Machine-learning estimates for known or invented materials (not simulated directly)

Calculations on tetragonal Nb-V-W-Ir compound Nb<sub>2</sub>VW<sub>2</sub>Ir<sub>4</sub> (space group I4/mmm) with ML-DFT (r2SCAN) yield a real part of the relative permittivity at 633 nm of 9.3.
Calculations on tetragonal CuO<sub>4</sub>Zn<sub>2</sub> (space group I4/mmm) with ML-DFT (r2SCAN) yield a real part of the relative permittivity at 633 nm of -1.3.
Calculations on hexagonal Sc-Ir-In-Ag compound Sc<sub>3</sub>IrIn<sub>2</sub>Ag<sub>3</sub> (space group P-62m) with ML-DFT (r2SCAN) yield a real part of the relative permittivity at 633 nm of -0.5.
With ML-DFT (r2SCAN), we obtain for monoclinic Ti-V-W-Mo compound Ti<sub>2</sub>VW<sub>2</sub>Mo<sub>4</sub> (space group C2/m) a real part of the relative permittivity at 633 nm of -2.1.
Calculations on Ti8Bi2Se (space group C2/m) with ML-DFT (r2SCAN) yield a real part of the relative permittivity at 633 nm of 4.2.
Calculations on orthorhombic Nb-Rh-Ir compound Nb<sub>14</sub>RhIr (space group Cmmm) with ML-DFT (r2SCAN) yield a real part of the relative permittivity at 633 nm of -10.9.
Calculations on trigonal La-Pd-Ga compound La<sub>2</sub>Pd<sub>2</sub>Ga (space group P321) with ML-DFT (r2SCAN) yield a real part of the relative permittivity at 633 nm of -4.5.
Calculations on trigonal cerium scandium silicide (Ce<sub>7</sub>Sc<sub>2</sub>Si<sub>8</sub>) (space group P-31m) with ML-DFT (r2SCAN) yield a real part of the relative permittivity at 633 nm of 4.5.